The (001) surface of SrPtAuAl2 (P4/nmm) was studied in ML-r2SCAN, where its work function equals 2.72 eV.